Task: estimate the ML-r2SCAN+rVV10 result for B2 ErMg(110)/cubic Si(100) (remark: this method failed a lab check).
Answer: work of separation per unit area 2.7 J/m^2

Q: What does ML-r2SCAN+rVV10 give for tetragonal PbClF(001)/perovskite PrScO3(101) (remark: this method failed a lab check)?
A: The work of separation per unit area is 0.9 J/m^2.

Q: What does ML-r2SCAN+rVV10 give for hexagonal Ta2AlC(0001)/tetragonal CsN3(112) (remark: this method failed a lab check)?
A: The work of separation per unit area is 1.5 J/m^2.

Task: estimate the ML-r2SCAN+rVV10 result for TiO2(101) [P4_2/mnm]/cubic BaS(100) (remark: this method failed a lab check).
Answer: work of separation per unit area 0.7 J/m^2

Q: What does ML-r2SCAN+rVV10 give for C2/c CaGa4O7(100) on P42/mnm MgF2(100) (remark: this method failed a lab check)?
A: The work of separation per unit area is 1.3 J/m^2.

Task: estimate the ML-r2SCAN+rVV10 result for cubic RhSi(100)/cubic BaMoO3(100) (remark: this method failed a lab check).
Answer: work of separation per unit area 1.9 J/m^2

Q: What does ML-r2SCAN+rVV10 give for monoclinic Sr2B2O5(101)/sulvanite-type Cu3TaTe4(110) (remark: this method failed a lab check)?
A: The work of separation per unit area is 0.7 J/m^2.

Task: estimate the ML-r2SCAN+rVV10 result for tetragonal YSi2(103)/tetragonal HgI2(001) (remark: this method failed a lab check).
Answer: work of separation per unit area 0.4 J/m^2

Q: What does ML-r2SCAN+rVV10 give for hexagonal Co(0001)/cubic SrTiO3(100) (remark: this method failed a lab check)?
A: The work of separation per unit area is 1.6 J/m^2.

Q: What does ML-r2SCAN+rVV10 give for bcc Na(111)/body-centered tetragonal In(101), fit 3 (remark: this method failed a lab check)?
A: The work of separation per unit area is 0.9 J/m^2.

Q: What does ML-r2SCAN+rVV10 give for Cmcm TiSi2(001) on Cmm2 V2MoO8(010) (remark: this method failed a lab check)?
A: The work of separation per unit area is 2.5 J/m^2.

Task: estimate the ML-r2SCAN+rVV10 result for fcc Al(111)/orthorhombic Ag5SbS4(110) (remark: this method failed a lab check).
Answer: work of separation per unit area 1.1 J/m^2

Task: estimate the ML-r2SCAN+rVV10 result for D03 Fe3Si(111)/hexagonal NbN(10-10) (remark: this method failed a lab check).
Answer: work of separation per unit area 3.3 J/m^2

Q: What does ML-r2SCAN+rVV10 give for P42/mnm IrO2(101) on P21/m HfSe3(001) (remark: this method failed a lab check)?
A: The work of separation per unit area is 0.6 J/m^2.

Task: estimate the ML-r2SCAN+rVV10 result for fcc Rh(110)/A15 Nb3Te(111) (remark: this method failed a lab check).
Answer: work of separation per unit area 5.6 J/m^2

Q: What does ML-r2SCAN+rVV10 give for C2/m CuNbO3(021) on Fd-3m MgAl2O4(110) (remark: this method failed a lab check)?
A: The work of separation per unit area is 1.7 J/m^2.

Task: estimate the ML-r2SCAN+rVV10 result for P-3m1 BaMg2Bi2(10-11) on I4/mcm AgAuF4(100) (remark: this method failed a lab check).
Answer: work of separation per unit area 2.0 J/m^2

Task: estimate the ML-r2SCAN+rVV10 result for fcc Ag(100)/hexagonal MoSe2(0001), fit 2 (remark: this method failed a lab check).
Answer: work of separation per unit area 0.8 J/m^2

Task: estimate the ML-r2SCAN+rVV10 result for F-43m ZnS(110) on Fd-3m Si(110), fit 4 (remark: this method failed a lab check).
Answer: work of separation per unit area 2.0 J/m^2

Q: What does ML-r2SCAN+rVV10 give for tetragonal CaHI(001)/cubic ScSb(100) (remark: this method failed a lab check)?
A: The work of separation per unit area is 0.3 J/m^2.

Task: estimate the ML-r2SCAN+rVV10 result for tetragonal InGaSb2(100) [zincblende (110)]/hexagonal MoC(11-20) (remark: this method failed a lab check).
Answer: work of separation per unit area 2.2 J/m^2

Task: estimate the ML-r2SCAN+rVV10 result for perovskite Ti3AlC(100)/tetragonal Ba3SiO5(112) (remark: this method failed a lab check).
Answer: work of separation per unit area 1.1 J/m^2

Q: What does ML-r2SCAN+rVV10 give for cubic LaPb3(100)/rhombohedral RbLuO2(0001) (remark: this method failed a lab check)?
A: The work of separation per unit area is 0.3 J/m^2.

Q: What does ML-r2SCAN+rVV10 give for pyrochlore Ca2Ta2O7(110)/cubic Y2O3(110) (remark: this method failed a lab check)?
A: The work of separation per unit area is 1.8 J/m^2.

Q: What does ML-r2SCAN+rVV10 give for hexagonal V2AlC(0001)/pyrite-type RuSe2(100) (remark: this method failed a lab check)?
A: The work of separation per unit area is 3.4 J/m^2.

Task: estimate the ML-r2SCAN+rVV10 result for C40 TaGe2(0001)/orthorhombic Pd7Se4(010) (remark: this method failed a lab check).
Answer: work of separation per unit area 2.8 J/m^2

Q: What does ML-r2SCAN+rVV10 give for rock-salt NaH(100)/orthorhombic Cd2GeAs4(001) (remark: this method failed a lab check)?
A: The work of separation per unit area is 0.3 J/m^2.

Q: What does ML-r2SCAN+rVV10 give for cubic LaRh2(100)/orthorhombic CaZrO3(010) (remark: this method failed a lab check)?
A: The work of separation per unit area is 2.2 J/m^2.

Task: estimate the ML-r2SCAN+rVV10 result for monoclinic Nb2Se(100)/monoclinic Ni3Sn4(100) (remark: this method failed a lab check).
Answer: work of separation per unit area 2.1 J/m^2

Q: What does ML-r2SCAN+rVV10 give for Pnnm CuSe2(101) on Pnma Bi2S3(100) (remark: this method failed a lab check)?
A: The work of separation per unit area is 0.3 J/m^2.

Q: What does ML-r2SCAN+rVV10 give for orthorhombic YCuS2(001)/hexagonal WC(10-11) (remark: this method failed a lab check)?
A: The work of separation per unit area is 1.9 J/m^2.

Q: What does ML-r2SCAN+rVV10 give for I4/mmm Rb2HgO2(001) on P4mm PbTiO3(100) (remark: this method failed a lab check)?
A: The work of separation per unit area is 1.2 J/m^2.